Surrogate-model predictions for known or invented materials (not simulated directly):

| Formula | Symmetry | Functional | Birefringence δ |
|---|---|---|---|
| BCsO3Sr | P2_1/c, No. 14 | ML-HSE06 | 0.044 |
| As4MgSi2 | I-42d, No. 122 | ML-HSEsol, of the electrons alone, at long wavelengths | 0.116 |
| AlFe3Rh4F24 | P-3m1 | ML-r2SCAN | 0.031 |
| CaCdS4Si | P4/mmm, No. 123 | ML-r2SCAN | 0.108 |
| AgAuBaSe2 | Cmme, No. 67 | ML-r2SCAN | 0.238 |
| O6Sr3Te | R-3, No. 148 | ML-r2SCANh, of the electrons alone, at long wavelengths | 0.021 |
| As2CaO4 | Pbcm, No. 57 | ML-HSE06 | 0.131 |
| LiO3RbTi | C2/c, No. 15 | ML-r2SCAN | 0.207 |
| BO6RhSr3 | R-3c, No. 167 | ML-HSE06 | 0.168 |
| GaO4TaZn | C2/c, No. 15 | ML-r2SCAN+U and HSE06 | 0.215 |
| SiTe3Y | P-31m, No. 162 | ML-HSE06 | 0.455 |
| F7K2ScZn | Imma, No. 74 | ML-HSE06 | 0.007 |
| Ca2Mo6O12Sr | P-1, No. 2 | ML-HSE06 | 0.485 |
| Mg3S4V | P-43m, No. 215 | ML-r2SCAN+U+rVV10 and HSE06 | 0.004 |
| CaZrSiO5 | C2/c | ML-r2SCAN | 0.083 |
| Ra6Se5Te | C2/m, No. 12 | ML-HSE06 | 0.002 |
| B2O6Sr3 | R-3c, No. 167 | ML-r2SCAN | 0.104 |
| CuPuS3Tl | Cmcm, No. 63 | ML-r2SCAN and r2SCAN+rVV10 | 0.571 |
| AlBaFO4Si | C2/c, No. 15 | ML-HSE06 | 0.022 |
| C2F3LiN4Nd2 | C2/c, No. 15 | ML-HSE06 | 0.359 |
| F6NaTlZn | Imma, No. 74 | ML-PBE0, of the electrons alone, at long wavelengths | 0.043 |
| NiSO3 | Pcca | ML-HSE06 | 0.112 |
| Ba8Ga2Ge2Mg2Nb2O30OsW3 | Immm, No. 71 | ML-r2SCAN+U, of the electrons alone, at long wavelengths | 0.388 |
| GeO6Pa2 | Cc, No. 9 | ML-HSE06 | 0.096 |
| Li3O4P | Pmn2_1, No. 31 | ML-r2SCAN, of the electrons alone, at long wavelengths | 0.016 |
| Gd3O7Sb | Cmcm, No. 63 | ML-HSE06 | 0.015 |
| CrLiO6Tc2 | R3, No. 146 | ML-HSE06, on the structure from r2SCAN+U, of the electrons alone, at long wavelengths | 0.057 |
| Ca2LiGaS4 | P-1 | ML-r2SCAN | 0.046 |
| CrF6Pr | Fm-3m, No. 225 | ML-HSE06 | 0.004 |
| Ca3CuO4 | P1 | ML-r2SCANh, of the electrons alone, at long wavelengths | 0.206 |
| Ca2O5PdZr | Pnma, No. 62 | ML-r2SCAN+U and HSE06 | 0.107 |
| ordered WBr1.5Cl1.5 | Pm-3, No. 200 | ML-HSE06 | 0.017 |